A fitted model's guesses for possibly hypothetical materials:

Within ML-r²SCAN+rVV10, ThZr2Te (P42/n) is found to have a plasma frequency ω<sub>p</sub> of 2.07 eV. Within ML-r²SCAN+rVV10, a F-43m BeTe(100)/Pnnm FeSe<sub>2</sub>(010) stack (remark: this method failed a lab check) is found to have an ideal work of separation of 1.00 J m⁻². InScS3 (Pnma) was studied in ML-r2SCAN, where its low-frequency dielectric constant equals 13.1. Ag migration by the interstitial mechanism in Ag4SeS (P4mm) (charge: 1, path: the easiest) was studied in ML-r²SCAN on a learned potential's paths, where its activation energy for migration equals 0.11 eV. The (010) surface of AgFeV2O7 (P-1) was studied in ML-r2SCAN, where its E<sub>surf</sub> equals 0.44 J m⁻². a R-3m NaYS<sub>2</sub>(10-14)/Fm-3m Na<sub>2</sub>Se(111) stack was studied in ML-r²SCAN+rVV10 (remark: this method failed a lab check), where its ideal work of separation equals 0.48 J m⁻². the AlGaSb (43.75% Al)–AlGaSb (6.25% Al) heterointerface, coherently strained to (001)-oriented ZnTe was studied in ML-HSE06 + SOC (remark: this method failed a lab check), where its conduction-band offset (Al<sub>0.0625</sub>Ga<sub>0.9375</sub>Sb minus Al<sub>0.4375</sub>Ga<sub>0.5625</sub>Sb) equals -0.29 eV. Ag<sub>24</sub>SbP<sub>7</sub>Se<sub>32</sub> (Imm2, orthorhombic) was studied in ML-HSE06, where its estimated band gap E<sub>g</sub> equals 1.06 eV. A sulfur antisite on the silicon site in Ca<sub>3</sub>Sc<sub>2</sub>Si<sub>15</sub>S<sub>10</sub> (P2<sub>1</sub>2<sub>1</sub>2<sub>1</sub>, orthorhombic) was studied in ML-HSE06 (remark: further charges may be stable), where its transition level ε(0/+) measured from the VBM equals 0.63 eV. The (010) surface of Li2CuGaAl2Ge6O12 (Pc) was studied in ML-r2SCAN, where its ionization potential (IP) equals 4.85 eV. Within ML-r²SCAN+rVV10, a-As<sub>37</sub>Se<sub>39</sub>Ta<sub>24</sub> (remark: a learned potential made the glass) is found to have an E<sub>form</sub> of -0.43 eV/atom. Within an ML model of the study of adsorption in HSE06+D4 (starting from r²SCAN's structures), the (012) surface of La2CuAl (P21/m) is found to have an adsorption energy of hydrogen from HSE06 with the D4 dispersion correction of -1.05 eV. Within ML-G0W0 with spin-orbit coupling, Rb<sub>3</sub>AlSb<sub>2</sub> (C2/m, monoclinic) is found to have an estimated band gap E<sub>g</sub> of 1.71 eV. Within ML-HSEsol, MgCd<sub>7</sub>Te<sub>8</sub> (F-43m, cubic) (remark: without LO-TO splitting) is found to have a highest Γ-point phonon frequency of 244 cm⁻¹. Within ML-r2SCAN, HfW2 on GaAs(001) is found to have an areal energy density of the interface of 0.56 J m⁻². the (213) CrO4Ru surface (#109) was studied in ML-r2SCAN, where its workfunction equals 5.95 eV.